Machine-learning estimates, not calculations

- Zr(0001) on Ti-ended Ti5Si3(10−11) (Mn5Si3 structure): ML-predicted r2SCAN+rVV10 (remark: this method has passed no lab check, and failed one on pairs that react) work of separation 3.65 J/m²
- rhombohedral B₁₃C₂(0001)/tetragonal Sr₂Nb₅O₉(001) interface: ML-predicted r2SCAN+rVV10 work of separation 1.55 J/m²
- tetragonal Pa(110)/cubic Pd₃Sn(111) interface: ML-predicted r2SCAN+rVV10 work of separation 3.77 J/m²
- cubic Ag₂O(100)/cubic SrTe(100) interface: ML-predicted r2SCAN+rVV10 work of separation 1.67 J/m²
- Pd(001)–Sr-terminated SrZrO₃(010) interface: ML-predicted r2SCAN+rVV10 (remark: this method failed a lab check: a work of adhesion's change between two substrates) work of separation 1.3 J/m²
- I4/mcm CuAl2(101) on Pnnm Pd2B(110): ML-predicted r2SCAN+rVV10 work of separation 2.75 J/m²
- orthorhombic SrV₂O₆(001)/rhombohedral NiBr₂(0001) interface: ML-predicted r2SCAN+rVV10 work of separation 0.23 J/m²
- Fm-3m CoSi2(110) on Fm-3m ThN(100): ML-predicted r2SCAN+rVV10 work of separation 2.62 J/m²